Q: What does ML-r2SCAN meta-GGA give for Al₆TeO₁₂ (space group No. 148)?
A: The mean linear CTE at 300 K is 6 ×10⁻⁶ K⁻¹.

Task: estimate the ML-r2SCAN, quasi-harmonic to first order result for dmitryivanovite (CaAl₂O₄).
Answer: average linear CTE at 300 K (r2SCAN) 9 ×10⁻⁶ K⁻¹

Q: What does ML-r2SCAN meta-GGA give for Sn₁₆PdRh₇ (space group No. 115)?
A: The mean linear CTE at 300 K is 11 ×10⁻⁶ K⁻¹.

Q: What does ML-r2SCAN, quasi-harmonic to first order give for YOF (space group R-3m)?
A: The average linear CTE at 300 K (r2SCAN) is 11 ×10⁻⁶ K⁻¹.

Task: estimate the ML-r2SCAN, quasi-harmonic to first order result for Hf₅Mg₁₀Ti₃Si₂O₃₀ (space group No. 31).
Answer: average linear CTE at 300 K (r2SCAN) 7 ×10⁻⁶ K⁻¹

Task: estimate the ML-r2SCAN meta-GGA result for FeNiBi₃As (space group No. 157).
Answer: mean linear CTE at 300 K 15 ×10⁻⁶ K⁻¹

Q: What does ML-r2SCAN, quasi-harmonic to first order give for TaNiS (space group Pnma)?
A: The average linear CTE at 300 K (r2SCAN) is 10 ×10⁻⁶ K⁻¹.

Task: estimate the ML-r2SCAN meta-GGA result for Ba₂ZrGeO₆ (space group No. 225).
Answer: mean linear CTE at 300 K 8 ×10⁻⁶ K⁻¹

Q: What does ML-r2SCAN, quasi-harmonic to first order give for Na₄Lu₄HfTi₇O₂₄ (space group No. 82)?
A: The average linear CTE at 300 K (r2SCAN) is 10 ×10⁻⁶ K⁻¹.

Q: What does ML-r2SCAN+rVV10 give for ordered Hg₀.₅Cd₀.₅Se (space group No. 115)?
A: The mean linear CTE at 300 K is 3 ×10⁻⁶ K⁻¹.

Task: estimate the ML-r2SCAN, quasi-harmonic to first order result for Y₆SiS₄ (space group No. 12).
Answer: average linear CTE at 300 K (r2SCAN) 10 ×10⁻⁶ K⁻¹

Q: What does ML-r2SCAN, quasi-harmonic to first order give for ThNi5Si3 (space group Pnma)?
A: The average linear CTE at 300 K (r2SCAN) is 10 ×10⁻⁶ K⁻¹.

Task: estimate the ML-r2SCAN, quasi-harmonic to first order result for BaNa₂Li₂C₂₅ (space group No. 63).
Answer: average linear CTE at 300 K (r2SCAN) 12 ×10⁻⁶ K⁻¹

Task: estimate the ML-r2SCAN meta-GGA result for Na₂Sb(SO₄)F₃ (space group No. 64).
Answer: mean linear CTE at 300 K 26 ×10⁻⁶ K⁻¹

Q: What does ML-r2SCAN meta-GGA give for ScMnCo₄Al₂ (space group No. 123)?
A: The mean linear CTE at 300 K is 11 ×10⁻⁶ K⁻¹.

Q: What does ML-r2SCAN+U give for LaYO3 (space group R-3c)?
A: The mean linear CTE at 300 K is 7 ×10⁻⁶ K⁻¹.

Task: estimate the ML-r2SCAN, quasi-harmonic to first order result for CuNbO₃ (space group No. 148).
Answer: average linear CTE at 300 K (r2SCAN) 12 ×10⁻⁶ K⁻¹

Task: estimate the ML-r2SCAN, quasi-harmonic to first order result for ScTi4N6 (space group Amm2).
Answer: average linear CTE at 300 K (r2SCAN) 8 ×10⁻⁶ K⁻¹

Task: estimate the ML-r2SCAN, quasi-harmonic to first order result for Ni₅GaGe₂ (space group No. 139).
Answer: average linear CTE at 300 K (r2SCAN) 15 ×10⁻⁶ K⁻¹

Task: estimate the ML-r2SCAN, quasi-harmonic to first order result for La₃ScAl₂O₉ (space group No. 164).
Answer: average linear CTE at 300 K (r2SCAN) 9 ×10⁻⁶ K⁻¹

Task: estimate the ML-r2SCAN, quasi-harmonic to first order result for B20 MnGe.
Answer: average linear CTE at 300 K (r2SCAN) 27 ×10⁻⁶ K⁻¹

Task: estimate the ML-r2SCAN, quasi-harmonic to first order result for NaZr2TaN4 (space group Cmmm).
Answer: average linear CTE at 300 K (r2SCAN) 9 ×10⁻⁶ K⁻¹

Q: What does ML-r2SCAN, quasi-harmonic to first order give for CoIr₄ (space group No. 87)?
A: The average linear CTE at 300 K (r2SCAN) is 7 ×10⁻⁶ K⁻¹.

Q: What does ML-r2SCAN, quasi-harmonic to first order give for Ti₂CSb (space group No. 166)?
A: The average linear CTE at 300 K (r2SCAN) is 9 ×10⁻⁶ K⁻¹.